Neural-network predictions for possibly hypothetical materials

We ran ML-r²SCAN with HSE06's shift on amorphous Ta2O5–ZrO2–GeO2–In2O3 (25.8 mol% Ta2O5, 41.1 mol% ZrO2, 26.5 mol% GeO2, 6.6 mol% In2O3) (remark: a learned potential made the glass; this method failed a lab check) and found that its estimated Eg (Tauc) is 4.84 eV.
When amorphous SiO2–BaO–B2O3 (84.8 mol% SiO2, 10.5 mol% BaO, 4.7 mol% B2O3) is calculated with ML-r²SCAN with HSE06's shift (remark: a learned potential made the glass; this method failed a lab check), the estimated Eg (Tauc) is 6.85 eV.
We ran ML-r²SCAN with HSE06's shift on amorphous Ge40Sb19Se41 (at.%) (remark: a learned potential made the glass; this method failed a lab check) and found that its estimated Eg (Tauc) is 0.59 eV.
When amorphous La0.92Zr0.08O1.22N0.21 is calculated with ML-r²SCAN with HSE06's shift (remark: a learned potential made the glass; this method failed a lab check), the estimated Eg (Tauc) is 3.22 eV.
We ran ML-r²SCAN with HSE06's shift on amorphous Ge39Si20Te12Se29 (at.%) (remark: a learned potential made the glass; this method failed a lab check) and found that its estimated Eg (Tauc) is 0.82 eV.
We ran ML-r²SCAN with HSE06's shift on amorphous As23Te46Se31 (at.%) (remark: a learned potential made the glass; this method failed a lab check) and found that its estimated Eg (Tauc) is 0.82 eV.
When amorphous Ga27As50Se23 (at.%) is calculated with ML-r²SCAN with HSE06's shift (remark: a learned potential made the glass; this method failed a lab check), the estimated Eg (Tauc) is 1.15 eV.
We ran ML-r²SCAN with HSE06's shift on amorphous TiO2–Ta2O5–Sc2O3–ZrO2 (78.8 mol% TiO2, 11.2 mol% Ta2O5, 6.5 mol% Sc2O3, 3.5 mol% ZrO2) (remark: a learned potential made the glass; this method failed a lab check) and found that its estimated Eg (Tauc) is 4.15 eV.
When amorphous Al2O3–HfO2–ZrO2 (38.9 mol% Al2O3, 54.2 mol% HfO2, 6.9 mol% ZrO2) is calculated with ML-r²SCAN with HSE06's shift (remark: a learned potential made the glass; this method failed a lab check), the estimated Eg (Tauc) is 5.69 eV.
When amorphous Hf78Fe12B10 oxynitride with 48% N is calculated with ML-r²SCAN with HSE06's shift (remark: a learned potential made the glass; this method failed a lab check), the estimated Eg (Tauc) is 3.18 eV.
We ran ML-r²SCAN with HSE06's shift on amorphous Ta2O5–SrO–TeO2 (30.7 mol% Ta2O5, 37.9 mol% SrO, 31.4 mol% TeO2) (remark: a learned potential made the glass; this method failed a lab check) and found that its estimated Eg (Tauc) is 4.30 eV.
When amorphous HfO2–SrO (55 mol% HfO2, 45 mol% SrO) is calculated with ML-r²SCAN with HSE06's shift (remark: a learned potential made the glass; this method failed a lab check), the estimated Eg (Tauc) is 5.36 eV.
We ran ML-r²SCAN with HSE06's shift on amorphous HfO2–B2O3–Sc2O3–TiO2 (51.7 mol% HfO2, 21.2 mol% B2O3, 11.3 mol% Sc2O3, 15.9 mol% TiO2) (remark: a learned potential made the glass; this method failed a lab check) and found that its estimated Eg (Tauc) is 4.42 eV.
We ran ML-r²SCAN with HSE06's shift on amorphous La67Hf24Pb9 oxide (remark: a learned potential made the glass; this method failed a lab check) and found that its estimated Eg (Tauc) is 3.96 eV.
We ran ML-r²SCAN with HSE06's shift on amorphous TiO2–HfO2–Ta2O5 (56.8 mol% TiO2, 33.9 mol% HfO2, 9.3 mol% Ta2O5) (remark: a learned potential made the glass; this method failed a lab check) and found that its estimated Eg (Tauc) is 4.20 eV.
We ran ML-r²SCAN with HSE06's shift on amorphous In40Al23Si22Sn15 oxide (remark: a learned potential made the glass; this method failed a lab check) and found that its estimated Eg (Tauc) is 3.25 eV.